Surrogate-model predictions

Within surrogate HSE06 hybrid DFT, a substitutional Se dopant neighboring a substitutional Ag dopant in diamond-cubic germanium is found to have an E_bind for Ag_Ge (q = -2) + Se_Ge (q = +2) ⇌ (Ag_Ge–Se_Ge) (q = 0) (isolated defects minus complex) of 1.85 eV.
Within surrogate HSE06 hybrid DFT, H at an interstitial site neighboring Fe at an interstitial site in monoclinic hafnium dioxide is found to have an E_bind for Fe_i (q = 0) + H_i (q = -1) ⇌ (Fe_i–H_i) (q = -1) (isolated defects minus complex) of 0.32 eV.
As on O's site next to In on Zr's site in monoclinic ZrO2 (space group P21/c) was studied in ML-estimated HSE06 hybrid DFT, where its E_bind for As_O (q = +1) + In_Zr (q = -1) ⇌ (As_O–In_Zr) (q = 0) (isolated defects minus complex) equals 0.71 eV.
Within estimated HSE06 hybrid DFT, Na at an interstitial site neighboring Si on the N site in wurtzite gallium(III) nitride (space group P63mc, #186) is found to have an E_bind for neutral pair from neutral constituents (isolated defects minus complex) of 2.49 eV.
H at an interstitial site neighboring Li on the Zr site in tetragonal zirconium orthosilicate (space group I41/amd, #141) was studied in estimated HSE06 hybrid DFT, where its E_bind for Fermi energy at mid-gap (isolated defects minus complex) equals 2.06 eV.
Fe at an interstitial site neighboring Al on the Ga site in CuAu-type InGaAs2 (an ordered alloy) was studied in ML-estimated HSE06 hybrid DFT, where its E_bind for neutral pair from neutral constituents (isolated defects minus complex) equals 0.06 eV.
Zn on the Ga site neighboring Y on the Ga site in zinc-blende gallium(III) arsenide (space group F-43m, #216) was studied in ML-estimated HSE06 hybrid DFT, where its E_bind for neutral pair from neutral constituents (isolated defects minus complex) equals 0.03 eV.
Within ML-estimated HSE06 hybrid DFT, Ge on Sr's site next to Mg on Ti's site in tetragonal SrTiO3 (space group I4/mcm) is found to have an E_bind for Ge_Sr (q = +2) + Mg_Ti (q = 0) ⇌ (Ge_Sr–Mg_Ti) (q = +2) (isolated defects minus complex) of 0.54 eV.
Na on Al's site next to S on O's site in α-Al2O3 (space group R-3c) was studied in estimated HSE06 hybrid DFT, where its E_bind for Fermi energy at the conduction band edge (isolated defects minus complex) equals 0.35 eV.
Within ML-estimated HSE06 hybrid DFT, the Fe–vacancy pair in cubic carbon (space group Fd-3m, #227) is found to have an E_bind for Fe_C (q = 0) + V_C (q = -1) ⇌ (Fe_C–V_C) (q = -1) (isolated defects minus complex) of 8.52 eV.
Na on the Al site neighboring La on the Al site in wurtzite aluminium nitride (space group P63mc, #186) was studied in surrogate HSE06 hybrid DFT, where its E_bind for La_Al (q = 0) + Na_Al (q = -1) ⇌ (La_Al–Na_Al) (q = -1) (isolated defects minus complex) equals 0.35 eV.
Within ML-predicted HSE06 hybrid DFT, Mn at an interstitial site neighboring a substitutional C dopant in elemental silicon-I is found to have an E_bind for neutral pair from neutral constituents (isolated defects minus complex) of 0.19 eV.
N at an interstitial site neighboring Co at an interstitial site in ceria (cerium(IV) oxide) was studied in ML-predicted HSE06 hybrid DFT, where its E_bind for Co_i (q = +2) + N_i (q = +2) ⇌ (Co_i–N_i) (q = +4) (isolated defects minus complex) equals 0.08 eV.
Within ML-HSE06 hybrid DFT, K on the B site neighboring C on the B site in hexagonal boron nitride is found to have an E_bind for C_B (q = +1) + K_B (q = +2) ⇌ (C_B–K_B) (q = +3) (isolated defects minus complex) of -0.33 eV.
Within ML-HSE06 hybrid DFT, a P interstitial neighboring La on the In site in zinc-blende indium(III) phosphide (space group F-43m, #216) is found to have an E_bind for La_In (q = 0) + P_i (q = +2) ⇌ (La_In–P_i) (q = +2) (isolated defects minus complex) of 0.29 eV.
Within ML-predicted HSE06 hybrid DFT, an O interstitial neighboring Ca on the Si site in low quartz (silicon dioxide) is found to have an E_bind for Ca_Si (q = 0) + O_i (q = 0) ⇌ (Ca_Si–O_i) (q = 0) (isolated defects minus complex) of 2.58 eV.